Estimates for ideal, clean interfaces

Pm-3m Ti3InN(100) on Pm-3m YB6(111); estimated r²SCAN+rVV10; work of separation 2.63 J/m²
P63/mmc Ru(0001) on P6/mmm SrPd5(0001); estimated r²SCAN+rVV10; work of separation 4.27 J/m²
Re(10$\bar{1}$1) on top of ZrGe(001); estimated r²SCAN+rVV10; work of separation 3.97 J/m²
P4/mcc NbTe4(100) on P63/mmc TiSe(10-10); estimated r²SCAN+rVV10; work of separation 1.06 J/m²
HfW$_2$(100) on top of CuMnAs(001); estimated r²SCAN+rVV10; work of separation 4.51 J/m²
Pd(100) on top of HfSe$_2$(0001); estimated r²SCAN+rVV10 (remark: this method failed a lab check: work of separation); work of separation 1.27 J/m²
LuS(100) on top of SiC$_2$N$_4$(110); estimated r²SCAN+rVV10 (remark: this method failed a lab check: work of separation); work of separation 0.73 J/m²
TiO(201) on top of ScSb(100); estimated r²SCAN+rVV10; work of separation 1.78 J/m²
Sn-terminated SrSnO$_3$(010) (orthorhombic perovskite structure)/Ni(001) interface; estimated r²SCAN+rVV10 (remark: this method failed a lab check: a work of adhesion's change between two substrates); work of separation 2.3 J/m²
hexagonal NbN(10$\bar{1}$0) on top of WB(112); estimated r²SCAN+rVV10; work of separation 2.57 J/m²
PtP$_2$(110) on top of LaFeO$_3$(100); estimated r²SCAN+rVV10; work of separation 1.59 J/m²
cubic La(111) on top of Th(111); estimated r²SCAN+rVV10; work of separation 1.94 J/m²
MgAg(111) on top of hexagonal CdS(10$\bar{1}$0); estimated r²SCAN+rVV10 (remark: this method failed a lab check: work of separation); work of separation 1.22 J/m²
P6/mmm NbB2(10-11) on P-3m1 CaCd2Sb2(01-11); estimated r²SCAN+rVV10 (remark: this method failed a lab check: work of separation); work of separation 1.24 J/m²
ScGe$_2$(021) on top of Al(100); estimated r²SCAN+rVV10; work of separation 1.84 J/m²
HfSi$_2$(101) (C49 structure)/Al(001) interface; estimated r²SCAN+rVV10 (remark: this method has passed no lab check, and failed one on pairs that react); work of separation 2.07 J/m²
CdCl$_2$(0001) on top of hexagonal GaN(0001)A; estimated r²SCAN+rVV10; work of separation 0.46 J/m²
Fm-3m Na2O(111) on R-3m RbHoO2(10-14); estimated r²SCAN+rVV10; work of separation 0.57 J/m²
Na$_2$O(110) on top of NdSF(001); estimated r²SCAN+rVV10; work of separation 0.81 J/m²
tetragonal MgH2(110) on a rhombohedral RbLaS2(0001) substrate; estimated r²SCAN+rVV10; work of separation 0.22 J/m²
NbAu$_2$(11$\bar{2}$0) on top of Hf$_2$S(10$\bar{1}$2); estimated r²SCAN+rVV10; work of separation 3.71 J/m²
TiSi$_2$(021) [Cmcm] on top of Co$_2$FeGa(111); estimated r²SCAN+rVV10; work of separation 4.54 J/m²
NbAs(001) on top of SrMoO$_4$(001); estimated r²SCAN+rVV10 (remark: this method failed a lab check: work of separation); work of separation 1.88 J/m²
FeAl$_6$(111) on top of AlB2-type YSi$_2$(11$\bar{2}$0); estimated r²SCAN+rVV10; work of separation 1.67 J/m²
HfPdSn(110) on top of NiO(100); estimated r²SCAN+rVV10; work of separation 1.35 J/m²
ZrH$_2$(101) on top of Ga$_4$GeO$_8$(20$\bar{1}$); estimated r²SCAN+rVV10 (remark: this method failed a lab check: work of separation); work of separation 1.13 J/m²
Fm-3m Na2O(111) on I-42d CdGeAs2(101); estimated r²SCAN+rVV10; work of separation 0.4 J/m²
Ag(110) on top of TaSi$_2$(0001); estimated r²SCAN+rVV10; work of separation 2.3 J/m²
Pmmn TaNi3(001) on Pm-3m TiRu(110); estimated r²SCAN+rVV10; work of separation 4.76 J/m²
Pm-3m FeCo(110) on Pmc21 AlGaN2(100) [wurtzite (11-20)]; estimated r²SCAN+rVV10 (remark: this method failed a lab check: work of separation); work of separation 2.19 J/m²
P42/mnm Ti2N(110) on Fm-3m Ag(111); estimated r²SCAN+rVV10; work of separation 2.64 J/m²
Hf$_5$Ge$_3$(10$\bar{1}$0) on top of K(100); estimated r²SCAN+rVV10; work of separation 0.92 J/m²